# Values estimated by a neural network for known or invented materials (not calculations)

Task: estimate the ML-r²SCAN result for magnesium hafnium nitride (Mg4HfN4) [#12].
Answer: static dielectric constant 18.2

Q: What does ML-r2SCAN and r2SCAN+rVV10 give for As4Cs2GeK2Si [#15]?
A: The static dielectric constant is 9.7.

Q: What does ML-r2SCAN+U, with HSE06's ε∞ give for chromium zirconium oxide (Cr2Zr2O7) [#1]?
A: The static dielectric constant is 18.3.

Task: estimate the ML-r2SCAN+U and HSE06 result for cubic double perovskite Ba2BiO6Sb.
Answer: static dielectric constant 34.1

Task: estimate the ML-HSE result for BrCdFO3 [#19].
Answer: static dielectric constant 7.2

Task: estimate the ML-HSE result for GeHo2NiO6 [#29].
Answer: static dielectric constant 13.0

Task: estimate the ML-r²SCAN result for KAcCuO3 [C2/m].
Answer: static dielectric constant 13.5

Q: What does ML-r2SCAN+U and HSE06 give for AlCo3Li2O12V2 [#2]?
A: The static dielectric constant is 9.6.